Estimates for ideal, clean interfaces

We ran ML-estimated r2SCAN+rVV10 on the rhombohedral GaF3(10-14)/cubic Cs2PtCl6(100) interface and found that its work of separation is 0.33 J/m^2. We ran ML-estimated r2SCAN+rVV10 on the orthorhombic FeAl3Si2(001)/cubic NaBr(100) interface (remark: this method failed a lab check: work of separation) and found that its work of separation is 0.41 J/m^2. We ran ML-estimated r2SCAN+rVV10 on the fcc Pd(110)/cubic Nb3Sn(110) interface and found that its work of separation is 5.6 J/m^2. When the bcc Nb(110)/orthorhombic CsPbBr3(010) interface is calculated with ML-estimated r2SCAN+rVV10 (remark: this method failed a lab check: work of separation), the work of separation is 1.64 J/m^2. We ran ML-estimated r2SCAN+rVV10 on the hexagonal PbI2(0001)/tetragonal BaTe3(101) interface and found that its work of separation is 0.24 J/m^2. When the tetragonal Sn(101)/fcc Co(110) interface is calculated with ML-estimated r2SCAN+rVV10, the work of separation is 3.07 J/m^2. When Pm-3m BaSnO3(110) on P21/c SrBiO3(010) is calculated with ML-estimated r2SCAN+rVV10, the work of separation is 2.4 J/m^2. We ran ML-estimated r2SCAN+rVV10 on P4/mmm MnGa(001) on Fm-3m KH(110) (remark: this method failed a lab check: work of separation) and found that its work of separation is 0.96 J/m^2. We ran ML-estimated r2SCAN+rVV10 on the CsCl-type TmTl(100)/trigonal Ho2O2Se(01-11) interface (remark: this method failed a lab check: work of separation) and found that its work of separation is 2.37 J/m^2. When the antiperovskite Ti3AlN(100)/monoclinic ZrTe3(001) interface is calculated with ML-estimated r2SCAN+rVV10, the work of separation is 1.54 J/m^2. We ran ML-estimated r2SCAN+rVV10 on Fm-3m NdTe(100) on I4/mmm Ca4Sb2O(001) (remark: this method failed a lab check: work of separation) and found that its work of separation is 1.08 J/m^2. When the C15 NdPt2(100)/trigonal SnSe2(0001) interface is calculated with ML-estimated r2SCAN+rVV10 (remark: this method failed a lab check: work of separation), the work of separation is 1.97 J/m^2. We ran ML-estimated r2SCAN+rVV10 on the cubic TiRu(100)/hexagonal Ti5Si3(0001) interface and found that its work of separation is 4.42 J/m^2. When the TaN(10-10) (P-62m)/cubic ZrB12(111) interface is calculated with ML-estimated r2SCAN+rVV10, the work of separation is 5.16 J/m^2. When R-3c TeO3(10-11) on R-3c InF3(0001) is calculated with ML-estimated r2SCAN+rVV10, the work of separation is 0.89 J/m^2. We ran ML-estimated r2SCAN+rVV10 on the MAX-phase Ti2GaN(0001)/cubic Mo3Ge(100) interface and found that its work of separation is 4.9 J/m^2. We ran ML-estimated r2SCAN+rVV10 on the monoclinic Nb6C5(11-1)/orthorhombic PdSi(111) interface and found that its work of separation is 3.14 J/m^2. We ran ML-estimated r2SCAN+rVV10 on the hexagonal Hf2S(0001)/rhombohedral PdCoO2(0001) interface and found that its work of separation is 6.19 J/m^2. We ran ML-estimated r2SCAN+rVV10 on the tetragonal MoSi2(001)/cubic ZnS(100) interface (remark: this method failed a lab check: work of separation) and found that its work of separation is 1.04 J/m^2. When the fcc Cu(111)/tetragonal Ba2PbO4(001) interface is calculated with ML-estimated r2SCAN+rVV10 (remark: this method failed a lab check: work of separation), the work of separation is 1.06 J/m^2. We ran ML-estimated r2SCAN+rVV10 on the tetragonal MoSi2(101)/fcc Pt(111) interface and found that its work of separation is 4.56 J/m^2. We ran ML-estimated r2SCAN+rVV10 on I4/mcm Ir3Si(101) on Pnma GdGaO3(110) (remark: this method failed a lab check: work of separation) and found that its work of separation is 1.89 J/m^2. When the tetragonal Y2BiO2(103)/tetragonal Bi2O2Se(103) interface is calculated with ML-estimated r2SCAN+rVV10 (remark: this method failed a lab check: work of separation), the work of separation is 1.7 J/m^2. We ran ML-estimated r2SCAN+rVV10 on the cubic Rb2S(111)/orthorhombic Si2N2O(110) interface and found that its work of separation is 1.2 J/m^2. We ran ML-estimated r2SCAN+rVV10 on the monoclinic Cu2GeS3(010)/vacancy-ordered double perovskite Cs2ZrCl6(110) interface and found that its work of separation is 0.28 J/m^2. When the cubic ScPt3(100)/bcc W(110) interface is calculated with ML-estimated r2SCAN+rVV10, the work of separation is 5.09 J/m^2. When the C15 PrMg2(110)/tetragonal Bi2O2Te(103) interface is calculated with ML-estimated r2SCAN+rVV10 (remark: this method failed a lab check: work of separation), the work of separation is 2.39 J/m^2. When the post-perovskite CaPtO3(001)/hexagonal Sc2O2S(0001) interface is calculated with ML-estimated r2SCAN+rVV10, the work of separation is 1.06 J/m^2. When Fm-3m ZrC(100) on F-43m InSb(100) is calculated with ML-estimated r2SCAN+rVV10 (remark: this method failed a lab check: work of separation), the work of separation is 1.02 J/m^2. When I4/mmm WSi2(101) on P4/nmm BaZrN2(001) is calculated with ML-estimated r2SCAN+rVV10 (remark: this method failed a lab check: work of separation), the work of separation is 1.57 J/m^2. We ran ML-estimated r2SCAN+rVV10 on Pm-3m AuZn(100) on F-43m ScNiSb(100) (remark: this method failed a lab check: work of separation) and found that its work of separation is 2.39 J/m^2. We ran ML-estimated r2SCAN+rVV10 on Fm-3m PbSe(100) on P-3m1 MgCl2(0001) and found that its work of separation is 0.23 J/m^2.